Estimates from a network trained on simulations (not first-principles results):

* Bi0.5Y0.5ScO3/PbHfO3 heterojunction, strained to K0.5Ag0.5NbO3 (001): an ML model of a dielectric-dependent hybrid with spin–orbit coupling (remark: this method failed a lab check) conduction-band edge of the second layer above that of the first layer -1.29 eV
* B2 TiTc(110) contact to orthorhombic PdSe2(001): ML-r2SCAN+rVV10 with HSE06 band edges (remark: this method failed a lab check) Φ_Bn 0.33 eV
* La0.5Bi0.5Ga0.75Sc0.25O3/LaSc0.5Al0.5O3 heterojunction, strained to NaSbO3 (001): an ML model of a dielectric-dependent hybrid with spin–orbit coupling (remark: this method failed a lab check) conduction-band edge of the second layer above that of the first layer 1.52 eV
* (110)-oriented Cu2TcSc8 surface (space group C2/m, #12): ML-DFT (r2SCAN) E_vac − E_F 3.13 eV
* MgY/4H-SiC(000-1) Schottky contact: ML-r2SCAN with HSE06 band edges (remark: this method failed a lab check) Φ_Bn 1.81 eV
* Sr4SF6 (space group P42/nmc): ML-DFT (r2SCAN) static dielectric constant 7.9
* SbHfBiO6 (space group P-31c, #163): ML-DFT (r2SCAN) effective mass of electrons 0.52 m_e
* (10-1)-oriented Al2K3P3 surface (space group P2_1/m, #11): ML-RPBE Cl adsorption energy (RPBE) -1.02 eV